Estimates for ideal, clean interfaces

With surrogate r²SCAN+rVV10, we obtain for Fm-3m ScS(100) on Fm-3m HoS(100) a W$_{sep}$ of 1.72 J/m^2. With surrogate r²SCAN+rVV10, we obtain for V$_{3}$S(100) (I$\bar{4}$2m) covered by copper(100) (Fm$\bar{3}$m) a W$_{sep}$ of 3.03 J/m^2. With surrogate r²SCAN+rVV10, we obtain for titanium dioxide (100) (P4$_{2}$/mnm) covered by CuMnAs(100) (P4/nmm) (remark: this method failed a lab check: work of separation) a W$_{sep}$ of 0.93 J/m^2. Calculations on beryllium oxide (11$\bar{2}$0) (P6$_{3}$mc) covered by LaMg(111) (Pm$\bar{3}$m) with surrogate r²SCAN+rVV10 (remark: this method failed a lab check: work of separation) yield a W$_{sep}$ of 0.84 J/m^2. With surrogate r²SCAN+rVV10, we obtain for zirconium silicate (110) (I4$_{1}$/amd) covered by lanthanum borate (011) (Pnma) a W$_{sep}$ of 0.58 J/m^2. Calculations on cesium dichloroiodide (01$\bar{1}$2) (R$\bar{3}$m) covered by tantalum hemicarbide (0001) (P$\bar{3}$m1) with surrogate r²SCAN+rVV10 (remark: this method failed a lab check: work of separation) yield a W$_{sep}$ of 2.49 J/m^2. With surrogate r²SCAN+rVV10, we obtain for Pd$_{3}$Sn(100) (Pm$\bar{3}$m) covered by molybdenum mononitride (10$\bar{1}$0) (P6$_{3}$mc) a W$_{sep}$ of 3.31 J/m^2. Calculations on I4/mcm KInTe2(100) on P63/m Si3N4(10-10) with surrogate r²SCAN+rVV10 yield a W$_{sep}$ of 0.73 J/m^2. With surrogate r²SCAN+rVV10, we obtain for magnesium(10$\bar{1}$1) (P6$_{3}$/mmc) covered by VTc(110) (Pm$\bar{3}$m) a W$_{sep}$ of 2.75 J/m^2. Calculations on magnesium silicide (111) (Fm$\bar{3}$m) covered by CoPt(100) (P4/mmm) with surrogate r²SCAN+rVV10 (remark: this method failed a lab check: work of separation) yield a W$_{sep}$ of 2.97 J/m^2. Calculations on platinum(110) (Fm$\bar{3}$m) covered by Nb$_{3}$Si$_{2}$(110) (P4/mbm) with surrogate r²SCAN+rVV10 yield a W$_{sep}$ of 6.14 J/m^2. Calculations on Cu$_{2}$HgSiS$_{4}$(110) (Pmn2$_{1}$) covered by gallium nitride (10$\bar{1}$0) (P6$_{3}$mc) with surrogate r²SCAN+rVV10 yield a W$_{sep}$ of 0.8 J/m^2. With surrogate r²SCAN+rVV10, we obtain for zirconium tritelluride (10$\bar{1}$) (P2$_{1}$/m) covered by rhodium monotelluride (10$\bar{1}$0) (P6$_{3}$/mmc) a W$_{sep}$ of 0.57 J/m^2. Calculations on niobium disilicide (10$\bar{1}$0) (P6$_{2}$22) covered by dinickel boride (101) (I4/mcm) with surrogate r²SCAN+rVV10 yield a W$_{sep}$ of 4.7 J/m^2. Calculations on molybdenum(110) in contact with CrB-structured yttrium monosilicide (010) with surrogate r²SCAN+rVV10 (remark: this method has passed no lab check, and failed one on pairs that react) yield a W$_{sep}$ of 2.84 J/m^2. Calculations on barium triselenide (101) (P$\bar{4}$2$_{1}$m) covered by IrGe(001) (Pnma) with surrogate r²SCAN+rVV10 (remark: this method failed a lab check: work of separation) yield a W$_{sep}$ of 1.02 J/m^2. With surrogate r²SCAN+rVV10, we obtain for Ga$_{4}$GeO$_{8}$(001) (C2/m) covered by disilicon dinitride oxide (100) (Cmc2$_{1}$) a W$_{sep}$ of 2.14 J/m^2. With surrogate r²SCAN+rVV10, we obtain for diyttrium carbide (0001) (R$\bar{3}$m) covered by molybdenum diphosphide (021) (Cmc2$_{1}$) a W$_{sep}$ of 2.62 J/m^2. Calculations on silicon ditelluride (01$\bar{1}$1) (P$\bar{3}$m1) covered by palladium silicide (10$\bar{1}$0) (P$\bar{6}$2m) with surrogate r²SCAN+rVV10 yield a W$_{sep}$ of 1.72 J/m^2. With surrogate r²SCAN+rVV10, we obtain for Fm-3m YH2(110) on P63/mmc Cd(10-10) a W$_{sep}$ of 1.41 J/m^2. With surrogate r²SCAN+rVV10, we obtain for CoSn(0001) (P6/mmm) covered by zirconium monosulfide (001) (P4/nmm) a W$_{sep}$ of 1.92 J/m^2. With surrogate r²SCAN+rVV10, we obtain for R32 Ni3Se2(11-20) on P3m1 CuScS2(11-20) (remark: this method failed a lab check: work of separation) a W$_{sep}$ of 1.69 J/m^2. With surrogate r²SCAN+rVV10, we obtain for Gd$_{3}$GaO$_{6}$(110) (Cmc2$_{1}$) covered by lead(II) oxide (100) (Pbcm) a W$_{sep}$ of 0.49 J/m^2. With surrogate r²SCAN+rVV10, we obtain for hafnium trisulfide (001) (P2$_{1}$/m) covered by copper dialuminide (101) (I4/mcm) (remark: this method failed a lab check: work of separation) a W$_{sep}$ of 0.77 J/m^2.